amorphous Si-Ta-Ti-O-N (cation ratio Si:Ta:Ti = 79:11:10, N/(N+O) = 0.2) by ML-r2SCAN (remark: a learned potential made the glass) → estimated gap with tail states 2.29 eV
amorphous Ge–Sb–Se–S (13 at.% Ge, 46 at.% Sb, 19 at.% Se and 22 at.% S) by ML-r2SCAN+D3 (remark: a learned potential made the glass) → estimated gap without tail states 1.23 eV
amorphous GeAlTiOx (Ge:Al:Ti = 46:43:11) by ML-r2SCAN (remark: a learned potential made the glass) → estimated gap with tail states 3.41 eV
amorphous As–Sb–S (43 at.% As, 21 at.% Sb and 36 at.% S) by ML-HSE06 (remark: a learned potential made the glass) → estimated gap without tail states 1.88 eV